ML-r²SCAN gives HfYNb2Sn2 (space group I4mm) a bulk modulus of 111 GPa.
ML-r2SCAN+rVV10 predicts that orthorhombic KMn2HSe2 (space group Pmmn) has a bulk modulus of 26.4 GPa.
ML-r2SCAN+rVV10 gives Pb2LuTaO6 (space group R3) a mean electron effective mass of 0.64 m_e.
ML-r2SCAN+rVV10 with HSE06 band edges gives Fe(110) on YTaO4(−111) (M′-fergusonite structure) an electron barrier of 1.67 eV.
ML-r2SCAN+rVV10 predicts that triclinic RbKCuP (space group P1) (temperature: 300) has a mean lattice thermal conductivity with one isotope of each element at 300 K by the Boltzmann equation in r2SCAN of 0.95 W/(m K).
ML-RPBE gives the (111) surface of Ta8W2Ru (space group C2/m) an adsorption energy of H by RPBE of -0.84 eV.
ML-r2SCAN+rVV10 predicts that rhombohedral Mg3Al2S6(10-11) surface (space group R3) has a surface energy of 0.69 J/m2.
ML-r²SCAN gives In3SbP4 (space group P-43m) a mean linear thermal expansion at 300 K of 5.1 ppm/K.
ML-r2SCAN+rVV10 gives NiTe2MoS2 (space group P2/c) a shear modulus of 21.0 GPa.
ML-r²SCAN gives trigonal YCuMo2O8 (space group P3m1) a predicted band gap of 1.14 eV.
ML-r2SCAN, without spin-orbit coupling, over all directions predicts that orthorhombic Ni(OH)F (space group Pnma) has a mean electron effective mass of 3.4 m_e.
ML-r2SCAN+rVV10 with HSE06 band edges predicts that the Mg(0001)–ZnO(11−20) interface has an electron barrier of -0.30 eV.
ML-HSE06 predicts that La on Sr's site in SrTe (space group Fm-3m) (remark: further charges may be stable) has a transition level above valence band (+1/0) of 2.43 eV.
ML-r2SCAN+rVV10 predicts that tetragonal La5Ga2Bi (space group I4/mcm) has a predicted band gap of 0.00 eV.
ML-r2SCAN+rVV10 gives monoclinic LiAg2Au3Se6 (space group Pm) a bulk modulus of 39.2 GPa.
ML-r²SCAN predicts that tetragonal MgTi3IrPdO5 (space group P4mm) has a formation energy of -2.45 eV/atom.
ML-r2SCAN with HSE06's shift gives amorphous In57Ge16Ga15Sn12 oxide (remark: a learned potential made the glass; this method failed a lab check) a predicted Tauc gap of 2.41 eV.
ML-r²SCAN gives tetragonal Sr3CaAg4O8 (space group P-4) a formation energy of -1.62 eV/atom.
an ML model of a dielectric-dependent hybrid + SOC predicts that PbHfO3/NaSbO3 on LaAl0.75Lu0.25O3(001) (remark: this method failed a lab check) has an electron barrier from the first layer into the second of -1.37 eV.
ML-HSE06 with spin-orbit coupling where it matters, averaged at 300 K, over all directions gives Hg3ZnS4 (space group I-42m) a mean hole mass in HSE06 of 0.76 mₑ.
ML-r²SCAN gives Ge3P3Pd4Rh8 (space group Pnma) a shear modulus of 61 GPa.
ML-PBEsol gives tetragonal InNi4Al8 (space group I4/mmm) a phonon-limited resistivity at 300 K of 11.0 μΩ cm.
ML-r²SCAN predicts that orthorhombic AgCa2AlS4 (space group Pmn21) has an electronic permittivity by r2SCAN of 4.51.
ML-HSE06 predicts that BaPbTi2O6 (space group I4mm) has a predicted band gap of 3.29 eV.
ML-r²SCAN predicts that trigonal Ti2Al2FeOs2Rh3 (space group P-3m1) has a predicted band gap of 0.00 eV.
ML-r²SCAN gives the aluminum–nickel anti-site defect pair in cubic NiAl (space group Pm-3m) (charge: 0) an energy to exchange two nearby atoms of 2.28 eV.
ML-r2SCAN+rVV10 gives CuZn(110) on NbC(110) (rock salt structure) (remark: this method failed a lab check) a work of separation of 3.26 J/m².
ML-r2SCAN with hybrid band edges gives amorphous NTaO4 on GaN (remark: a learned potential made the glass; this method failed a lab check) an electron barrier of 1.12 eV.
ML-r2SCAN+rVV10 gives cubic SrMg(100)/hexagonal ZnS(10-10) [4H polytype] (remark: this method failed a lab check) a work of separation of 1.46 J/m².
ML-r2SCAN with HSE06 band edges gives ScPt3 on AlGaN2(000-1) (remark: this method failed a lab check) an electron barrier of 1.76 eV.
ML-r2SCAN-L gives MgAg4Bi2Au5 (space group P1) a formation energy of -0.07 eV/atom.
ML-r²SCAN predicts that a-SiO2/a-HfO2 (oxide layer: 50% Ca + 50% Ta) (remark: a learned potential made the glass; this method failed a lab check; the HfO2 is largely crystalline) has a threshold shift of -0.472 V.